{"formula": "tetragonal SrMg2RhGa", "sg": "P4/mmm, No. 123", "xc": "ML-r2SCAN", "interband ε2 at 1 eV": 7}
{"formula": "trigonal Mg3Zn2InFe2Pd11", "sg": "P-3m1, No. 164", "xc": "ML-r2SCAN", "interband ε2 at 1 eV": 37}
{"formula": "rhombohedral Sc2CuAl3", "sg": "R-3m, No. 166", "xc": "ML-r2SCAN", "interband ε2 at 1 eV": 26}
{"formula": "Zr3Sn4Sb2", "sg": "P-3m1", "xc": "ML-r2SCAN", "interband ε2 at 1 eV": 42}
{"formula": "Zr3ZnC2", "sg": "P63/mmc", "xc": "ML-r2SCAN", "interband ε2 at 1 eV": 34}
{"formula": "hexagonal Sr2Eu3Ga7", "sg": "P-62m, No. 189", "xc": "ML-r2SCAN", "interband ε2 at 1 eV": 29}
{"formula": "hexagonal Ti3Pb", "sg": "P6_3/mmc, No. 194", "xc": "ML-r2SCAN", "interband ε2 at 1 eV": 36}
{"formula": "orthorhombic Mg3Sc2ZnCoPt2", "sg": "Pmc2_1, No. 26", "xc": "ML-r2SCAN", "interband ε2 at 1 eV": 42}
{"formula": "monoclinic IrBiSb", "sg": "P2_1/c, No. 14", "xc": "ML-r2SCAN", "interband ε2 at 1 eV": 15}
{"formula": "cubic CoMgRhCd", "sg": "F-43m, No. 216", "xc": "ML-r2SCAN", "interband ε2 at 1 eV": 31}
{"formula": "hexagonal Nb2SnC", "sg": "P6_3/mmc, No. 194", "xc": "ML-r2SCAN", "interband ε2 at 1 eV": 36}
{"formula": "cubic ScZrRhIr", "sg": "F-43m, No. 216", "xc": "ML-r2SCAN", "interband ε2 at 1 eV": 24}
{"formula": "tetragonal MgTiCu3Ni2Ru", "sg": "P4/mmm, No. 123", "xc": "ML-r2SCAN", "interband ε2 at 1 eV": 41}
{"formula": "trigonal Sc16Ir3Pd8Rh", "sg": "P-3m1, No. 164", "xc": "ML-r2SCAN", "interband ε2 at 1 eV": 33}
{"formula": "tetragonal MnCr4Al3", "sg": "P-42_1m, No. 113", "xc": "ML-r2SCAN", "interband ε2 at 1 eV": 29}
{"formula": "As2Rh3Zn2", "sg": "R-3m", "xc": "ML-r2SCAN", "interband ε2 at 1 eV": 25}
{"formula": "cubic Ni4IrMn12", "sg": "Im-3m, No. 229", "xc": "ML-r2SCAN", "interband ε2 at 1 eV": 29}
{"formula": "cubic ZrAu2Zn", "sg": "Fm-3m, No. 225", "xc": "ML-r2SCAN", "interband ε2 at 1 eV": 27}
{"formula": "C15 Laves phase BaPt2", "xc": "ML-r2SCAN", "interband ε2 at 1 eV": 16}
{"formula": "hexagonal Sc4AlRe2Rh", "sg": "P6_3mc, No. 186", "xc": "ML-r2SCAN", "interband ε2 at 1 eV": 42}
{"formula": "hexagonal BaMn6Ga4", "sg": "P-6m2, No. 187", "xc": "ML-r2SCAN", "interband ε2 at 1 eV": 35}
{"formula": "CoGa4", "sg": "Fdd2", "xc": "ML-r2SCAN", "interband ε2 at 1 eV": 35}
{"formula": "tetragonal MgPd6Rh", "sg": "P4/mmm, No. 123", "xc": "ML-r2SCAN", "interband ε2 at 1 eV": 54}
{"formula": "orthorhombic CaLaPdCu", "sg": "Amm2, No. 38", "xc": "ML-r2SCAN", "interband ε2 at 1 eV": 30}